Estimates, from a fitted model

# ML-estimated Debye temperature [K]; ML-estimated thermal conductivity λ [W m⁻¹ K⁻¹]; ML-estimated modulus of rigidity [GPa]
MgW5B2 405 27 144
NdMn6C6 589 7.3 112
Na$_{3}$Si$_{5}$P$_{6}$ 376 5.2 24.4
CaZn$_{3}$W$_{4}$O$_{12}$ 439 3.2 78
CoAsRu (space group Pnma) 337 6.8 76
AuLuPd$_{2}$ 262 42 63
ZrP$_{2}$S$_{7}$ 234 2.2 12.1
Gd$_{6}$IrS$_{12}$ 281 1.4 39.6
Eu$_{3}$Nb$_{3}$Ru$_{7}$ 244 13 52
Hf1.8Zr0.2Co4P3 451 3.8 114
La$_{5}$CoPb$_{3}$ 160 0.75 21.2
YRu$_{4}$Au$_{6}$ 236 15 58
Mn$_{2}$Pt$_{3}$B 281 19 75
PrAuAs$_{2}$ 235 12 38.6
Ni2PdSn 349 50 70
MnPt$_{5}$Si 273 18 87
TaPd$_{2}$B$_{2}$ 352 21 95
Cs$_{2}$MgSi$_{3}$Se$_{8}$ 163 0.65 9.4
Sr$_{2}$CuTe$_{0.12}$Mo$_{0.88}$O$_{6}$ 379 2.2 53
Na$_{0.2}$Ca$_{0.8}$Cu$_{3}$Ru$_{4}$O$_{12}$ 518 5.9 82
PrCoPS 346 6.4 52
Ce$_{2}$Mn$_{3}$Si$_{5}$ 416 3.8 74
InTa3 (space group Pm-3n) 204 11 54
Hf$_{5}$In$_{5}$B$_{12}$Pt$_{3}$ 390 19 107
Sr0.9Ta0.1PPd3 222 14 41.0
Ru$_{7}$Zr$_{3}$ (space group I$\bar{4}$3m) 311 8 63
Sr$_{2}$BeMoO$_{6}$ 482 3.6 74
Nb$_{7}$B$_{8}$Re$_{3}$ 600 34 199
Co$_{0.09}$Sb$_{0.91}$Ge 253 2.8 29.8
SrAl$_{0.86}$Ga$_{0.14}$Ge 270 11 34.5
W0.9Re0.1 376 54 163
MnAl$_{13}$ (space group Fm$\bar{3}$c) 498 31 50.1